Predictions of a model fitted to DFT for known or invented materials (not first-principles results).

With ML-hybrid DFT (HSE06), we obtain for BiCo2F9 (C2) an electronic part of the relative permittivity (εel) of 2.8.
With ML-DFT (r2SCAN), we obtain for Ag4O4SW (P2_13) a high-frequency dielectric constant ε∞ (r2SCAN) of 5.6.